Surrogate-model predictions

CsCl-type PrCd(111) deposited on hexagonal Pr(0001) by ML-predicted r²SCAN+rVV10 → work per unit area to separate the interface into two free surfaces 1.8 J/m²
α-W(100) deposited on B2 TiRe(100) by ML-predicted r²SCAN+rVV10 → work per unit area to separate the interface into two free surfaces 9.7 J/m²